Compound, Symmetry, Case, Functional, Remark, Result
monoclinic In3Al13S21, "Cm, no. 8", -, ML-r²SCAN, -, r2SCAN electronic dielectric constant 4.88
monoclinic LaDyYb2Se6, "P21/m, no. 11", -, ML-HSE06, 4f levels left out, estimated band-gap energy 0.92 eV
non-crystalline HfMgLaOx (Hf:Mg:La = 79:11:10), -, -, ML-r²SCAN, a learned potential made the glass, total dielectric constant (electronic + ionic) 19.3
LaBi2O4Br, P21/c, -, "ML-r2SCAN, quasi-harmonic to first order", -, average linear CTE at 300 K (r2SCAN) 11.7 ×10⁻⁶ K⁻¹
rhombohedral K3RbBa2Cu3P5, "R3, no. 146", -, ML-r²SCAN, -, K_0 32.5 GPa
non-crystalline indium tin zinc oxide (In0.57Sn0.38Zn0.05O1.665), -, -, ML-r2SCAN+rVV10, a learned potential made the glass, Young modulus 115 GPa
(001)-oriented orthorhombic MnFe6Ga6 surface, "Immm, no. 71", -, ML-r²SCAN, -, E_ad of O using r²SCAN -0.58 eV
AlAs0.1875P0.8125/GaAs on GaAs(001), -, -, ML-HSE06 with spin–orbit coupling, this method failed a lab check, conduction band offset E_c(GaAs) − E_c(AlAs0.1875P0.8125) 0.28 eV
Ca2BiIrO6, R-3, (11-20) surface, ML-PBEsol, -, work function Φ 4.76 eV
cubic KZnF3(110) on tetragonal AgAlS2(101), -, -, ML-r2SCAN+rVV10 with HSE06 band edges, -, valence band offset E_v(KZnF3) − E_v(AgAlS2) -3.28 eV
tetragonal YIr2GaSi, "P4/nmm, no. 129", -, ML-r²SCAN, -, E_f -1.02 eV atom⁻¹
tetragonal MgFe2Pd2, "I4/mmm, no. 139", -, ML-r²SCAN, -, K_0 133 GPa
InIrS3, C2/m, -, ML-r²SCAN, -, electron band mass 0.64 m_0
triclinic MgNiP2O7, "P1, no. 1", -, ML-r2SCAN+U, without LO-TO splitting, highest phonon wavenumber at q = 0 (without LO–TO splitting) 1187 1/cm
SAu, Pnma, (001) surface, ML-r²SCAN, -, surface energy 0.21 J m-2
tetragonal Mg2Zr5GaSi2, "P4/mbm, no. 127", "Ga and Mg on each other's sites, charge: 0", ML-r²SCAN, -, E_f (close antisite pair) 1.28 eV
bct In(110) deposited on orthorhombic Sb2S3(100), -, -, ML-r2SCAN+rVV10 with HSE06 band edges, this method failed a lab check, n-SBH 0.30 eV
Cu2HgSnSeS3, Cm, Hg vacancy, ML-r2SCAN with HSE06 band edges, further charges may be stable, acceptor ionization energy (0/-) 0.03 eV
RhO2 on 4H-SiC(000-1), -, -, ML-r²SCAN, -, interface energy per unit area -4.62 J m-2
Sb(0001)/1L PtSe2 junction, -, -, ML-r2SCAN+rVV10, -, unrelaxed work of separation W_sep 0.27 J m-2
tetragonal HgSb2, "P43212, no. 96", -, "ML-r2SCAN, quasi-harmonic to first order", -, average linear CTE at 300 K (r2SCAN) 9.6 ×10⁻⁶ K⁻¹
RhPSe, Pca21, -, ML-optB86b-vdW, -, E_f -0.71 eV atom⁻¹
SiAuAl2, Fm-3m, (321) surface, ML-r²SCAN, -, work function Φ 4.45 eV
monoclinic Li2Si6O13, "C2/m, no. 12", -, ML-r²SCAN, -, electron band mass 0.56 m_0
Tb3Mg3Al3In4S18, I-4, temperature: 300, ML-r2SCAN+D3, -, direction-averaged phonon thermal conductivity of the isotopically pure crystal at 300 K from the Boltzmann transport equation with r2SCAN 1.04 W/(m K)
hexagonal Li3As(0001) on hexagonal MgTe(10-10), -, -, ML-r2SCAN+rVV10 with HSE06 band edges, -, valence band offset E_v(Li3As) − E_v(MgTe) 1.45 eV
LiCu3Sn2O6, C2/m, -, ML-r²SCAN, -, ε_inf 4.94
tetragonal Ta5Te4, "I4/m, no. 87", -, ML-r²SCAN, -, electrical resistivity at 300 K 77 μΩ·cm
film of Sr(111) on rock salt-type CaO(001), -, -, ML-r2SCAN+rVV10, this method failed a lab check, work of separation 0.43 J m-2
amorphous Si51Al42Ti7 oxide, -, -, ML-HSE06, a learned potential made the glass, estimated energy gap including band tails 4.58 eV
tetragonal MnPd(101) deposited on o-Zr3N4(100), -, -, ML-r2SCAN+rVV10 with HSE06 band edges, this method failed a lab check, n-SBH 0.25 eV
(100)-oriented tetragonal HfPt5In surface, "P4/mmm, no. 123", -, ML-r²SCAN, -, surface energy 1.91 J m-2